| Crystal | Space group | Case | Theory | Surface energy [J/m²] |
|---|---|---|---|---|
| H28C28N3O16F | P-4 | (100) surface | ML-r2SCAN+rVV10 | 0.17 |
| Ca3Ga4C6 | P6/mmm | (11-22) surface | ML-PBEsol | 0.94 |